formula & method & remark & density [g cm⁻³] \\
\hline
glassy Ta$_{0.59}$Y$_{0.24}$Ca$_{0.17}$O$_{2.005}$ & ML-r2SCAN+rVV10 & a learned potential made the glass & 6.79 \\
glassy AlSiTiYO$_{x}$N$_{y}$ (Al:Si:Ti:Y = 47:21:18:14, O:N = 72:28) & ML-r2SCAN+rVV10 & a learned potential made the glass & 3.57 \\
glassy Zn$_{0.78}$Ga$_{0.16}$Sn$_{0.06}$O$_{1.14}$ & ML-r2SCAN+rVV10 & a learned potential made the glass & 5.58 \\
amorphous Bi69W31 oxide & ML-r2SCAN+rVV10 & a learned potential made the glass & 7.76 \\